Estimated by a model fitted to DFT

| Formula | Method | Remark | Result |
|---|---|---|---|
| P6/mmm HfB2(10-11) on I-42d AgGaSe2(101) | surrogate r²SCAN+rVV10 | this method failed a lab check: work of separation | separation work 1.58 J/m^2 |
| P-3m1 TiSe2(0001) on I4/mmm XeF2(101) | surrogate r²SCAN+rVV10 | this method failed a lab check: work of separation | separation work 0.16 J/m^2 |
| Fm-3m Rb2TeCl6(111) on P-3m1 Mg3Nb6O11(0001) | surrogate r²SCAN+rVV10 | - | separation work 1.1 J/m^2 |
| SrHg(110) (Pm-3m) on Ba5Nb4O15(0001) (P-3m1) | surrogate r²SCAN+rVV10 | this method failed a lab check: work of separation | separation work 0.88 J/m^2 |
| Ta3AlC2(0001) (P6_3/mmc) on PtSn2(111) (Fm-3m) | surrogate r²SCAN+rVV10 | - | separation work 2.7 J/m^2 |
| HfSi2(111) (C49 structure)/Ag(111) interface | surrogate r²SCAN+rVV10 | this method has passed no lab check, and failed one on pairs that react | ideal work of separation (W_sep) 2 J/m^2 |
| Pm-3m RuAl(100) on Fm-3m PbSe(110) | surrogate r²SCAN+rVV10 | this method failed a lab check: work of separation | separation work 2.56 J/m^2 |
| P63/mmc Re(10-11) on Pm-3n Mo3Ge(100) | surrogate r²SCAN+rVV10 | - | separation work 5.39 J/m^2 |
| P42/mnm RuO2(110) on P4/mbm YB4(001) | surrogate r²SCAN+rVV10 | - | separation work 4.55 J/m^2 |
| P21/c TaON(100) on Pnma YAlO3(100) | surrogate r²SCAN+rVV10 | - | separation work 1.46 J/m^2 |
| NiSi(001) (Pnma) on Hf(10-11) (P6_3/mmc) | surrogate r²SCAN+rVV10 | - | separation work 4.58 J/m^2 |
| I4/mcm CuAl2(110) on P3121 GeO2(10-10) | surrogate r²SCAN+rVV10 | this method failed a lab check: work of separation | separation work 2.95 J/m^2 |
| P21/m V2O5(001) on P63/mmc K3Bi(10-10) | surrogate r²SCAN+rVV10 | - | separation work 1.5 J/m^2 |
| Ni3Ge(111) (Pm-3m) on YPt3(111) (Pm-3m) | surrogate r²SCAN+rVV10 | - | separation work 3.42 J/m^2 |
| Ibam Ti6Ge5(010) on Pnma YScO3(100) | surrogate r²SCAN+rVV10 | this method failed a lab check: work of separation | separation work 1.83 J/m^2 |
| Fm-3m Co(110) on F-43m HoNiSb(110) | surrogate r²SCAN+rVV10 | this method failed a lab check: work of separation | separation work 3.04 J/m^2 |